ZnSnAs2(110)/CdZnTe2(112) [zincblende (110)] heterojunction
functional: ML-r2SCAN+rVV10 with HSE06 band edges
VBO (ZnSnAs2 − CdZnTe2): 0.30 eV

Pt6CrV (#123)
functional: ML-r2SCAN
estimated E_gap: 0.00 eV

(102)-oriented MgPdZr4 surface (#123)
functional: ML-r2SCAN
surface energy γ: 1.62 J/m²

Si2NiAs (#11)
functional: ML-r2SCAN
electron-phonon resistivity at 300 K: 23.7 μΩ·cm

TiN(100)/NaBiO3(0001) interface
functional: ML-r2SCAN+rVV10
remark: this method failed a lab check
work of separation: 3.25 J/m²

SnCu4S4 (#62), paired Cu-on-S and S-on-Cu antisites, charge: 0
functional: ML-r2SCAN+rVV10
energy cost of swapping two nearby atoms: 2.20 eV

amorphous Hf73Al19Y8 oxide
functional: ML-r2SCAN+rVV10
remark: a learned potential made the glass
Young's modulus E: 149 GPa

glassy In0.53Ge0.34W0.13Ox
functional: ML-r2SCAN
remark: a learned potential made the glass
static dielectric constant: 12.8